Estimated by a model fitted to DFT

surrogate DFT-r2SCAN gives Si-vacancy-assisted migration of Si-site N in 3C-SiC (2- charge state) a migration barrier of 5.4 eV.